Machine-learning estimates, not calculations

With estimated r2SCAN+rVV10, we obtain for orthorhombic Pd3Te2(010) on cubic LuMg(110) a work of separation of 2.83 J/m².
With estimated r2SCAN+rVV10, we obtain for Pm-3m Ti3AlN(110) on P-3m1 Pr2O2Se(01-11) (remark: this method failed a lab check: work of separation) a work of separation of 2.2 J/m².
Calculations on trigonal Ta2C(01-11) on orthorhombic SrRuO3(100) with estimated r2SCAN+rVV10 yield a work of separation of 3.71 J/m².
With estimated r2SCAN+rVV10, we obtain for orthorhombic Sn2S3(001) on tetragonal SnO2(110) a work of separation of 0.5 J/m².
With estimated r2SCAN+rVV10, we obtain for the Mo-terminated SrMoO3(001)–Pb(001) interface (remark: this method has passed no lab check, and failed one on pairs that react) a work of separation of 0.93 J/m².
With estimated r2SCAN+rVV10, we obtain for orthorhombic HfSi(001) on tetragonal ZnSiAs2(110) (remark: this method failed a lab check: work of separation) a work of separation of 1.44 J/m².
With estimated r2SCAN+rVV10, we obtain for hexagonal Pt2Si3(0001) on cubic TiIr3(110) a work of separation of 5.05 J/m².
With estimated r2SCAN+rVV10, we obtain for rhombohedral RbLuSe2(0001) on orthorhombic Ta3N5(001) a work of separation of 0.36 J/m².